Task: estimate the ML-r²SCAN result for SrRh (space group Pnma).
Answer: imaginary part of the interband dielectric function at 1.5 eV 15.3

Task: estimate the ML-r²SCAN result for Re5Mo (space group Cmmm).
Answer: imaginary part of the interband dielectric function at 1.5 eV 27.5

Q: What does ML-r²SCAN give for PmCa4Au5 (space group P4/mmm)?
A: The imaginary part of the interband dielectric function at 1.5 eV is 4.54.

Q: What does ML-r²SCAN give for Hf3TaV8 (space group P3m1)?
A: The imaginary part of the interband dielectric function at 1.5 eV is 36.8.

Q: What does ML-r²SCAN give for Sc6Ni2Cu (space group Cmm2)?
A: The imaginary part of the interband dielectric function at 1.5 eV is 23.6.

Task: estimate the ML-r²SCAN result for Ba2Au3As (space group Fmmm).
Answer: imaginary part of the interband dielectric function at 1.5 eV 16.8

Task: estimate the ML-r²SCAN result for RhIr6Bi (space group P4/mmm).
Answer: imaginary part of the interband dielectric function at 1.5 eV 48.2

Task: estimate the ML-r²SCAN result for Hf4GaO2 (space group Cmcm).
Answer: imaginary part of the interband dielectric function at 1.5 eV 21.8

Task: estimate the ML-r²SCAN result for VMn3Ir4 (space group P-4m2).
Answer: imaginary part of the interband dielectric function at 1.5 eV 40.8

Q: What does ML-r²SCAN give for Sr3FeZn2 (space group P4/mmm)?
A: The imaginary part of the interband dielectric function at 1.5 eV is 13.2.

Q: What does ML-r²SCAN give for MgAl3ZnPt12 (space group I4/mmm)?
A: The imaginary part of the interband dielectric function at 1.5 eV is 28.4.

Q: What does ML-r2SCAN+rVV10 give for Ba2RhAgSb2 (space group P-3m1)?
A: The imaginary part of the interband dielectric function at 1.5 eV is 9.4.

Task: estimate the ML-r²SCAN result for RhCr9Sn2 (space group P4/mmm).
Answer: imaginary part of the interband dielectric function at 1.5 eV 26.2

Task: estimate the ML-r²SCAN result for Mg5Ge6Bi4Pd3Pb4 (space group Pm).
Answer: imaginary part of the interband dielectric function at 1.5 eV 32.2

Q: What does ML-r²SCAN give for YZnSiAu4 (space group P4/mmm)?
A: The imaginary part of the interband dielectric function at 1.5 eV is 19.7.

Q: What does ML-r²SCAN give for LaCu9Mg4 (space group I4/mcm)?
A: The imaginary part of the interband dielectric function at 1.5 eV is 17.3.